| Formula | Symmetry | System | Theory | Result |
|---|---|---|---|---|
| GeCu$_{4}$Al$_{8}$ (101) | I4/mmm, #139 | - | ML-RPBE | O adsorption energy (RPBE) -1.38 eV |
| HfFeSi4Pd5 | Imm2 | (100) surface | ML-r²SCAN | F adsorption energy (r2SCAN) -1.72 eV |
| CaNdScO4 | I4mm | (101) surface | ML-RPBE | S adsorption energy (RPBE) -0.24 eV |
| LiGaSi2SeS | P-3m1 | (0001) surface | ML-BEEF-vdW, on RPBE's structures | adsorption energy ΔE_O calculated with the BEEF-vdW functional 2.01 eV |
| IrGaGe (110) | I4mm, #107 | - | ML-RPBE | H adsorption energy (RPBE) -0.22 eV |
| Ho$_{3}$Nb$_{2}$OBe$_{4}$ (100) | Pbcn, #60 | - | ML-RPBE | H adsorption energy (RPBE) -0.90 eV |
| AgCdAlSe$_{3}$ (011) | C222$_{1}$, #20 | - | ML-RPBE | O adsorption energy (RPBE) 1.09 eV |
| Ce2Ru3Cu | R-3m | (11-23) surface | ML-r²SCAN | O adsorption energy (r2SCAN) -1.76 eV |
| GaHf$_{3}$Hg$_{2}$ (10$\bar{1}$0) | P6$_{3}$/mmc, #194 | - | ML-RPBE | S adsorption energy (RPBE) -2.90 eV |
| LaYIr (001) | C2/m, #12 | - | an ML model of the study of adsorption in HSE06 (starting from r2SCAN's structures) | adsorption energy E$_{ads}$ of H at the HSE06 level -0.76 eV |
| Ag$_{2}$CdSiTe$_{3}$S (010) | Cm, #8 | - | ML-BEEF-vdW, on RPBE's structures | adsorption energy ΔE_O calculated with the BEEF-vdW functional 0.38 eV |
| YRh$_{2}$In$_{5}$ (010) | Immm, #71 | - | an ML model of the study of adsorption in HSE06+D4 (starting from r2SCAN's structures) | energy of adsorption of COOH from the D4-corrected HSE06 hybrid functional -1.61 eV |
| LaPd$_{6}$ThSe$_{4}$S$_{4}$ (001) | P2/m, #10 | - | an ML model of the study of adsorption in HSE06 (starting from r2SCAN's structures) | energy of adsorption of CO from the Heyd–Scuseria–Ernzerhof (HSE06) functional -0.73 eV |
| Cu3As | Pmmn | (001) surface | an ML model of the study of adsorption in HSE06+D4 (starting from r2SCAN's structures) | S adsorption energy (HSE06+D4) -0.89 eV |
| ZrTiVO6 | P2/c | (11-1) surface | an ML model of the study of adsorption in HSE06 (starting from r2SCAN's structures) | energy of adsorption of NH$_{3}$ from the Heyd–Scuseria–Ernzerhof (HSE06) functional -1.04 eV |
| Zr$_{3}$Se$_{4}$ (110) | F$\bar{4}$3m, #216 | - | ML-BEEF-vdW, on RPBE's structures | adsorption energy ΔE_H calculated with the BEEF-vdW functional -0.73 eV |
| Fe$_{7}$Ag$_{3}$ (510) | C2/m, #12 | - | ML-BEEF-vdW, on RPBE's structures | BEEF-vdW adsorption energy of CH$_{3}$ 0.61 eV |
| KSrP (010) | Pnma, #62 | - | an ML model of the study of adsorption in HSE06 (starting from r2SCAN's structures) | adsorption energy E$_{ads}$ of O at the HSE06 level -0.25 eV |
| CoNi$_{3}$Si$_{4}$ (011) | Pm, #6 | - | ML-RPBE | adsorption energy of CO calculated with the RPBE functional -1.16 eV |
| TeO$_{2}$ (110) | P4$_{2}$/mnm, #136 | - | ML-RPBE | H adsorption energy (RPBE) -0.25 eV |
| GeH (111) | Fd$\bar{3}$m, #227 | - | ML-r²SCAN | H$_{2}$O adsorption energy (r2SCAN) -0.58 eV |
| MgCr$_{3}$Co$_{3}$Si$_{4}$ (001) | Amm2, #38 | - | ML-RPBE | H adsorption energy (RPBE) -0.57 eV |
| Hf$_{3}$ZrO (001) | Cm, #8 | - | ML-BEEF-vdW, on RPBE's structures | BEEF-vdW adsorption energy of CO -3.17 eV |
| TaCoGe (11$\bar{2}$1) | P$\bar{6}$2m, #189 | - | an ML model of the study of adsorption in HSE06+D4 (starting from r2SCAN's structures) | O adsorption energy (HSE06+D4) -2.02 eV |